Values estimated by a neural network for materials that may not exist (not first-principles results)

With ML-r2SCAN+rVV10 with HSE06 band edges, we obtain for RbCl (100) on ferroelectric orthorhombic HfO2 (110) a valence-band edge of RbCl above that of HfO2 of -0.85 eV. Calculations on HfO2 (011) (Pbca) on La2Zr2O7 (110) with ML-r2SCAN+rVV10 with HSE06 band edges yield a valence-band edge of HfO2 above that of La2Zr2O7 of 0.09 eV. Calculations on P63mc AlN(11-20) on Pm-3m Rb3LuO(110) with ML-r2SCAN+rVV10 with HSE06 band edges yield a valence-band edge of AlN above that of Rb3LuO of -3.38 eV. Calculations on AlGaAs2 (001) [zincblende (100)] on BaO (100), fit 2 with ML-r2SCAN+rVV10 with HSE06 band edges yield a valence-band edge of AlGaAs2 above that of BaO of 1.96 eV. Calculations on RbCl (100) on Si3Ge (110) [diamond structure (100)] with ML-r2SCAN+rVV10 with HSE06 band edges yield a valence-band edge of RbCl above that of Si3Ge of -3.79 eV. With ML-r2SCAN+rVV10 with HSE06 band edges, we obtain for Cu2ZnSiS4 (110) on SnO (001) a valence-band edge of Cu2ZnSiS4 above that of SnO of -0.74 eV. With ML-r2SCAN+rVV10 with HSE06 band edges, we obtain for PbF2 (110) on CaSb2O6 (10-12) a valence-band edge of PbF2 above that of CaSb2O6 of 0.51 eV. With ML-r2SCAN+rVV10 with HSE06 band edges, we obtain for MgF2 (100) on FeP2 (101) a valence-band edge of MgF2 above that of FeP2 of -5.73 eV. Calculations on NdPdBi (100) on SnO2 (100) with ML-r2SCAN+rVV10 with HSE06 band edges (remark: 4f levels left out) yield a valence-band edge of NdPdBi above that of SnO2 of 3.78 eV. Calculations on InOF (011) on AlSb (110) with ML-r2SCAN+rVV10 with HSE06 band edges yield a valence-band edge of InOF above that of AlSb of -3.18 eV. With ML-r2SCAN+rVV10 with HSE06 band edges, we obtain for Na2S (111) on ε-GaSe (0001) a valence-band edge of Na2S above that of GaSe of 0.46 eV. Calculations on Pnnm CaBr2(110) on P3121 BaZnO2(0001) with ML-r2SCAN+rVV10 with HSE06 band edges yield a valence-band edge of CaBr2 above that of BaZnO2 of -0.72 eV.